Output of a DFT surrogate for real and hypothetical materials

At the ML-r2SCAN level, Si(110) with a Mg$_2$La overlayer shows an interface energy E$_{int}$ of -0.2 J m⁻².
At the ML-r2SCAN level, CdZnTe$_2$(001) with a GdSi$_2$ overlayer shows an interface energy E$_{int}$ of -0.5 J m⁻².
According to ML-r2SCAN, TiZn3 on GaN(000-1) has an interface energy E$_{int}$ of 0.3 J m⁻².
According to ML-r2SCAN, Si(001) with a Ca$_2$In overlayer has an interface energy E$_{int}$ of 0.0 J m⁻².
According to ML-r2SCAN, CdZnTe$_2$(110) with a VAu$_2$ overlayer has an interface energy E$_{int}$ of 0.7 J m⁻².
At the ML-r2SCAN level, 3C-SiC(110) with a NiAl overlayer shows an interface energy E$_{int}$ of 2.5 J m⁻².
At the ML-r2SCAN level, Cd$_2$SeTe(001) with a VPt overlayer shows an interface energy E$_{int}$ of 1.0 J m⁻².
According to ML-r2SCAN, c-BN(110) with an YIr overlayer has an interface energy E$_{int}$ of 2.8 J m⁻².
According to ML-r2SCAN, TiC on AlGaSb2(110) has an interface energy E$_{int}$ of 1.0 J m⁻².
At the ML-r2SCAN level, F-terminated diamond(001) with a Pt$_3$Te$_4$ overlayer shows an interface energy E$_{int}$ of -3.3 J m⁻².
At the ML-r2SCAN level, ScGa on InAlP2(001) shows an interface energy E$_{int}$ of -0.8 J m⁻².
At the ML-r2SCAN level, AlN(000-1) with a LaPd$_3$ overlayer shows an interface energy E$_{int}$ of 1.6 J m⁻².
At the ML-r2SCAN level, Hf3Ge2 on Ga2AsSb(001) shows an interface energy E$_{int}$ of 0.5 J m⁻².
At the ML-r2SCAN level, 3C-SiC(001) with a HfMo$_2$ overlayer shows an interface energy E$_{int}$ of 1.7 J m⁻².
At the ML-r2SCAN level, AlGaSb$_2$(110) with a NbPd$_3$ overlayer shows an interface energy E$_{int}$ of 0.0 J m⁻².
According to ML-r2SCAN, CdSe(10-10) with a Sn overlayer has an interface energy E$_{int}$ of 0.3 J m⁻².